Surrogate-model predictions

At the surrogate r²SCAN+rVV10 level, a monoclinic TaSb2(10-1)/orthorhombic TiGe2(111) stack shows an ideal work of separation of 1.36 J m⁻².

According to surrogate r²SCAN+rVV10, P63/mmc Mg(10-10) on P63/mcm Zr5Si3(0001) has an ideal work of separation of 2.04 J m⁻².

At the surrogate r²SCAN+rVV10 level, a tetragonal Zr9S2(001)/cubic LaSe(100) stack shows an ideal work of separation of 1.6 J m⁻².

According to surrogate r²SCAN+rVV10, a C15 HfMo2(100)/tetragonal CoPt(100) stack has an ideal work of separation of 4.95 J m⁻².

At the surrogate r²SCAN+rVV10 level, a cubic CoSi(111)/cubic Fe4N(111) stack shows an ideal work of separation of 4.27 J m⁻².

According to surrogate r²SCAN+rVV10, a cubic Fe(110)/monoclinic As2Te3(100) stack (remark: this method failed a lab check: work of separation) has an ideal work of separation of 2.35 J m⁻².

According to surrogate r²SCAN+rVV10, Cmcm CaTi2O4(010) on I-4 Ni3P(101) has an ideal work of separation of 2.32 J m⁻².

At the surrogate r²SCAN+rVV10 level, a tetragonal MoSi2(101)/L12 ThRh3(100) stack shows an ideal work of separation of 5.04 J m⁻².

According to surrogate r²SCAN+rVV10, P4/nmm Ba2OTe(001) on I41/a CaWO4(001) has an ideal work of separation of 0.6 J m⁻².

According to surrogate r²SCAN+rVV10, a tetragonal Ta2B(001)/cubic RbI(100) stack (remark: this method failed a lab check: work of separation) has an ideal work of separation of 0.44 J m⁻².

According to surrogate r²SCAN+rVV10, a cubic ZrRh3(100)/body-centered tetragonal In(110) stack has an ideal work of separation of 3.51 J m⁻².

At the surrogate r²SCAN+rVV10 level, Pnma Cr3C2(001) on P6/mmm YSi2(10-11) shows an ideal work of separation of 3.36 J m⁻².

According to surrogate r²SCAN+rVV10, a tetragonal BiOCl(001)/cubic PtP2(100) stack has an ideal work of separation of 0.74 J m⁻².

At the surrogate r²SCAN+rVV10 level, Fm-3m Pt(111) on I4/mcm Zr2Si(001) shows an ideal work of separation of 5.6 J m⁻².

According to surrogate r²SCAN+rVV10, a hexagonal TlInS2(0001)/rhombohedral KErTe2(0001) stack has an ideal work of separation of 0.56 J m⁻².

At the surrogate r²SCAN+rVV10 level, a hexagonal Pt2Si3(10-10)/cubic SrTl(100) stack shows an ideal work of separation of 2.14 J m⁻².

According to surrogate r²SCAN+rVV10, a L12 ThRh3(100)/cubic LaH2(111) stack has an ideal work of separation of 3.52 J m⁻².

At the surrogate r²SCAN+rVV10 level, a hexagonal Mg(0001)/hcp Lu(10-11) stack shows an ideal work of separation of 1.92 J m⁻².

According to surrogate r²SCAN+rVV10, a tetragonal Cu2ZnSnSe4(001)/tetragonal LaOCl(001) stack has an ideal work of separation of 0.54 J m⁻².

According to surrogate r²SCAN+rVV10, a tetragonal V3B2(100)/monoclinic As2Se3(010) stack (remark: this method failed a lab check: work of separation) has an ideal work of separation of 2.95 J m⁻².

According to surrogate r²SCAN+rVV10, a fcc Ag(110)/C40 TaGe2(10-10) stack has an ideal work of separation of 2.2 J m⁻².

At the surrogate r²SCAN+rVV10 level, a hexagonal TaS2(0001)/hcp Er(0001) stack shows an ideal work of separation of 3.25 J m⁻².

At the surrogate r²SCAN+rVV10 level, a cubic HfN(100)/tetragonal Nb5Se4(100) stack shows an ideal work of separation of 0.88 J m⁻².

At the surrogate r²SCAN+rVV10 level, a tetragonal Si3Ge(210) [diamond structure (310)]/tetragonal Cu2CdGeSe4(001) stack shows an ideal work of separation of 0.9 J m⁻².